Surrogate-model predictions for materials that may not exist (not first-principles results):

Compound & Space group & Method & Result \\
\hline
Bi3 Ti2 Zr3(101̄0) slab & P6₃/mcm & ML-r²SCAN & surface energy per unit area 0.89 J/m2 \\
FeIn6Te7 & R-3 & ML-r²SCAN & formation energy -0.28 eV per atom \\